According to ML-r2SCAN with HSE06 band edges, WP₂ deposited on Ga₂AsP(110) (remark: this method failed a lab check) has a Schottky barrier height for holes of 0.8 eV. According to ML-r2SCAN with HSE06 band edges, YB₂ deposited on α-Ga₂O₃(112̄0) (remark: this method failed a lab check) has a Schottky barrier height for holes of 4.4 eV. At the ML-r2SCAN with HSE06 band edges level, TiB deposited on AlN(0001) (remark: this method failed a lab check) shows a Schottky barrier height for holes of 2.8 eV. According to ML-r2SCAN with HSE06 band edges, Pd2Ga on ZnS(001) (remark: this method failed a lab check) has a Schottky barrier height for holes of 1.8 eV. According to ML-r2SCAN with HSE06 band edges, Ti3Ir on InP(110) (remark: this method failed a lab check) has a Schottky barrier height for holes of 1.1 eV. According to ML-r2SCAN with HSE06 band edges, ScSe deposited on 3C-SiC(001) (remark: this method failed a lab check) has a Schottky barrier height for holes of 1.7 eV. At the ML-r2SCAN with HSE06 band edges level, LaH₂ deposited on Si(001), with Se segregation (remark: this method failed a lab check) shows a Schottky barrier height for holes of 1.0 eV. According to ML-r2SCAN with HSE06 band edges, Ti₂Ga₃ deposited on AlGaAs₂(001) (remark: this method failed a lab check) has a Schottky barrier height for holes of 0.9 eV. According to ML-r2SCAN with HSE06 band edges, NbS deposited on AlGaN₂(0001) (remark: this method failed a lab check) has a Schottky barrier height for holes of 3.4 eV. At the ML-r2SCAN with HSE06 band edges level, FeB4 on AlGaN2(0001) (remark: this method failed a lab check) shows a Schottky barrier height for holes of 2.5 eV. At the ML-r2SCAN with HSE06 band edges level, Pt₇Cu deposited on ZnTe(001) (remark: this method failed a lab check) shows a Schottky barrier height for holes of 0.6 eV. According to ML-r2SCAN with HSE06 band edges, Ta3B4 on InAlAs2(001) (remark: this method failed a lab check) has a Schottky barrier height for holes of 0.8 eV. According to ML-r2SCAN with HSE06 band edges, PtGe deposited on H-terminated diamond(111) (remark: this method failed a lab check) has a Schottky barrier height for holes of 0.5 eV. At the ML-r2SCAN with HSE06 band edges level, La₄Rh₃ deposited on ZnO(0001̄) (remark: this method failed a lab check) shows a Schottky barrier height for holes of 2.6 eV. According to ML-r2SCAN with HSE06 band edges, Ru₂B₃ deposited on AlN(101̄0) (remark: this method failed a lab check) has a Schottky barrier height for holes of 3.1 eV. At the ML-r2SCAN with HSE06 band edges level, Ti₂Ga₃ deposited on Si(111), with As segregation (remark: this method failed a lab check) shows a Schottky barrier height for holes of 0.8 eV. According to ML-r2SCAN with HSE06 band edges, YPd₃ deposited on SiGe(110) (remark: this method failed a lab check) has a Schottky barrier height for holes of 0.3 eV. According to ML-r2SCAN with HSE06 band edges, CaAg on O-terminated diamond(001) (remark: this method failed a lab check) has a Schottky barrier height for holes of 1.4 eV. At the ML-r2SCAN with HSE06 band edges level, Ni2Ga3 on 3C-SiC(001) (remark: this method failed a lab check) shows a Schottky barrier height for holes of 1.6 eV. According to ML-r2SCAN with HSE06 band edges, ScFe2 on F-terminated diamond(110) (remark: this method failed a lab check) has a Schottky barrier height for holes of 4.5 eV. At the ML-r2SCAN with HSE06 band edges level, Ni₃Si deposited on AlAs(001) (remark: this method failed a lab check) shows a Schottky barrier height for holes of 1.1 eV. According to ML-r2SCAN with HSE06 band edges, V₃B₂ deposited on AlP(001) (remark: this method failed a lab check) has a Schottky barrier height for holes of 1.6 eV. At the ML-r2SCAN with HSE06 band edges level, ErSi on ZnO(0001) (remark: this method failed a lab check; 4f levels left out) shows a Schottky barrier height for holes of 3.2 eV. According to ML-r2SCAN with HSE06 band edges, ScGa2 on Si(110), with segregated C (remark: this method failed a lab check) has a Schottky barrier height for holes of 0.8 eV.